Learned estimates of DFT results for materials that may not exist (not simulated directly)

[ML-r2SCAN+rVV10] Pt(001)/Mo2C(101) (ζ-Fe2N structure) interface (remark: this method failed a lab check): contact angle = 33 degrees
[ML-r2SCAN+rVV10] K(110) on YVO4(100) (zircon structure) (remark: this method failed a lab check): contact angle = 2 degrees
[ML-r2SCAN+rVV10] Pb(001)/BaSO4(001) (baryte structure) interface (remark: this method failed a lab check): contact angle = 114 degrees
[ML-r2SCAN+rVV10] Na(110)/ZrO2(101) (tetragonal zirconia structure) interface (remark: this method failed a lab check): contact angle = 2 degrees
[ML-r2SCAN+rVV10] Tl(0001)/NaCl(110) (rock salt structure) interface (remark: this method failed a lab check): contact angle = 110 degrees
[ML-r2SCAN+rVV10] Au(001)/Al2SiO5(001) (andalusite structure) interface (remark: this method failed a lab check): contact angle = 119 degrees
[ML-r2SCAN+rVV10] Cu3Au(111)/WO3(−101) (monoclinic tungsten trioxide structure) interface (remark: this method failed a lab check): contact angle = 127 degrees
[ML-r2SCAN+rVV10] W(110)/TaC(110) (rock salt structure) interface (remark: this method failed a lab check): contact angle = 69 degrees
[ML-r2SCAN+rVV10] Cu(111)/Pd2Si(11−21) (Fe2P structure) interface (remark: this method failed a lab check): contact angle = 48 degrees
[ML-r2SCAN+rVV10] Al3Sc(111)/BeO(11−20) (wurtzite structure) interface (remark: this method failed a lab check): contact angle = 128 degrees
[ML-r2SCAN+rVV10] Co(0001)/ZrN(001) (rock salt structure) interface (remark: this method failed a lab check): contact angle = 80 degrees
[ML-r2SCAN+rVV10] Ti(0001)/YOF(0001) (rhombohedral oxyfluoride structure) interface (remark: this method failed a lab check): contact angle = 127 degrees
[ML-r2SCAN+rVV10] Nb(110)/MgO(110) (rock salt structure) interface (remark: this method failed a lab check): contact angle = 93 degrees
[ML-r2SCAN+rVV10] CuZn(110)/NbB(010) (CrB structure) interface (remark: this method failed a lab check): contact angle = 0 degrees
[ML-r2SCAN+rVV10] Au(001)/ThO2(111) (fluorite structure) interface (remark: this method failed a lab check): contact angle = 115 degrees
[ML-r2SCAN+rVV10] AgMg(110) on Al-ended Ta2AlC(0001) (211 MAX structure) (remark: this method failed a lab check): contact angle = 0 degrees